Estimated by a model fitted to DFT

| Compound | Symmetry | System | Theory | Remark | Result |
|---|---|---|---|---|---|
| Pt | Fm-3m | vacancy-assisted B on Pt sites (with V_Pt), fcc | ML-estimated r2SCAN | - | activation energy for migration 0.79 eV |
| zinc-blende CdTe | - | Ga on Cd's site next to Si on Cd's site | ML-HSE06 | - | binding energy (Fermi level at the conduction band's bottom) 0.21 eV |
| beta-Ga2O3 | C2/m | 1NN complex of Be on the Ga sublattice with a single Na interstitial | ML-predicted HSE06 | shallow levels aren't counted | +1/0 charge-state transition energy above the VBM 0.61 eV |
| polar orthorhombic HfO2 | - | Sr on the Hf sublattice paired with a single Al atom replacing Hf at nearest-neighbour distance | ML-HSE06 | shallow levels aren't counted | ε(0/-1) above the valence band maximum 0.97 eV |
| rutile TiO<sub>2</sub> | - | interstitial vanadium diffusion, doubly positive | ML-predicted DFT-r2SCAN | - | migration barrier 1.52 eV |
| rhombohedral LaAlO3 | - | Ge_Al-Sn_Al pair | ML-estimated HSE06 | - | equilibrium binding energy at the valence band's top -0.1 eV |
| diamond cubic Si | - | Cl interstitial paired with substitutional Au on the Si site at nearest-neighbour distance | estimated HSE06 | shallow levels aren't counted | ε(+2/+1) measured down from the conduction band edge 1.13 eV |
| bulk 2H-WS2 | - | substitutional As on the W site as a nearest neighbour of Al occupying one W site | estimated HSE06 | - | pair binding energy at total charge -2 -0.19 eV |
| wurtzite GaN | P63mc | vacant N site as a nearest neighbour of a single Y atom replacing Ga | ML-estimated HSE06 | - | neutral binding energy 0.85 eV |
| wurtzite AlN | - | P in place of one Al atom next to a Sn atom occupying an Al site | ML-HSE06 | shallow levels aren't counted | ε(+1/-1) above the valence band maximum 4.28 eV |
| bixbyite In2O3 | - | Cu on In's site next to Y on In's site | surrogate HSE06 | shallow levels aren't counted | transition level above valence band (0/-1) 1.32 eV |
| monoclinic ZrO2 | P21/c | Lu_Zr-Na_Zr pair | ML-predicted HSE06 | shallow levels aren't counted | transition level above valence band (-2/-4) 1.97 eV |
| β-Si3N4 | - | interstitial Ta atom with charge 0 | estimated r2SCAN | - | migration barrier 1.12 eV |
| germanium | - | Ga interstitial, q = 0 | ML-predicted HSE06 | - | migration barrier 0.88 eV |
| θ-Al2O3 | - | nearest-neighbour configuration of Na substituting for Al and the Ca-on-Al substitution | ML-predicted HSE06 | - | energy gain upon Ca_Al(-1) + Na_Al(0) → Ca_Al–Na_Al(-1) 0.67 eV |
| zinc-blende GaAs | F-43m | Ti_Ga substitutional defect adjacent to Be at a site normally held by Ga | ML-predicted HSE06 | - | reaction energy gain for Be_Ga(-1) + Ti_Ga(0) → Be_Ga–Ti_Ga(-1) 0.02 eV |
| Si2N2O | - | substitutional C on the N sublattice diffusing with a N vacancy in the 0 charge state, orthorhombic | estimated HSE06 | - | rate-limiting migration barrier 4.73 eV |
| zinc-blende AlAs | - | Cl_As-H_i complex | ML-estimated HSE06 | shallow levels aren't counted | distance of the +1/0 level below the conduction band 0.23 eV |
| SiGe, ordered as zinc blende (the real alloy is random) | - | 1NN complex of Ru on the Ge sublattice with substitutional Sn on the Ge site | ML-estimated HSE06 | - | equilibrium binding energy at the conduction band's bottom 0.09 eV |
| α-quartz SiO2 | P3221 | first-neighbour pair formed by Ca on the Si sublattice and the Mg-on-Si substitution | surrogate HSE06 | shallow levels aren't counted | -2/-4 level below the conduction band minimum 2.75 eV |
| alpha-SnO | P4/nmm | Be-on-Sn substitution and an extra N atom between lattice sites on neighbouring sites | estimated HSE06 | - | association energy for Be_Sn(0) + N_i(+1) → Be_Sn–N_i(+1) 1.03 eV |
| zinc-blende GaP | F-43m | interstitial H immediately neighbouring Sn occupying one Ga site | estimated HSE06 | shallow levels aren't counted | +2/0 thermodynamic level (from VBM) 0.71 eV |
| Y3Al5O12 | Ia-3d | migration of interstitial Mo, garnet, charge +3 | ML-estimated r2SCAN | - | migration barrier 1.39 eV |
| cuprite Cu2O | - | Mo substituting for Cu paired with Si at a Cu site | ML-HSE06 | shallow levels aren't counted | ε(+1/0) − E_V 1.16 eV |
| 4H-SiC | - | Mg occupying one Si site in the first coordination shell of S substituting for C | estimated HSE06 | shallow levels aren't counted | energy of the +1/0 transition above the valence band top 0.34 eV |
| zircon-type HfSiO4 | - | one S atom in place of a host O atom as a nearest neighbour of a single Mg atom replacing Hf | estimated HSE06 | - | binding energy associated with Mg_Hf(0) + S_O(+4) → Mg_Hf–S_O(+4) 3.78 eV |
| C | Fd-3m | arsenic on the carbon site paired with zinc on the carbon site | ML-estimated HSE06 | shallow levels aren't counted | ε(+1/0) above the valence band maximum 1.76 eV |
| tetragonal SrTiO3 | - | extra C atom between lattice sites and a single Mg atom replacing Sr side by side | estimated HSE06 | - | binding energy (positive if they attract) (Mg_Sr(0) + C_i(+1) → Mg_Sr–C_i(+1)) 0.8 eV |
| HfZrO4 | Pc | Li_Zr-Sc_Zr pair, an ordered alloy | ML-estimated HSE06 | - | energy gain upon Li_Zr(0) + Sc_Zr(0) → Li_Zr–Sc_Zr(0) 1 eV |
| rock-salt TiC | - | substitutional Au on the C sublattice diffusing with a C vacancy | surrogate r2SCAN | - | migration barrier 4.7 eV |
| zinc-blende GaSb | - | Sc in place of one Ga atom paired with a Cl_i interstitial | estimated HSE06 | - | energy gain upon Sc_Ga(0) + Cl_i(-1) → Sc_Ga–Cl_i(-1) 0.3 eV |
| cubic Y2O3 | - | Si on Y's site next to interstitial Ni | ML-estimated HSE06 | shallow levels aren't counted | (-1/-2) level measured from the valence band maximum 5.03 eV |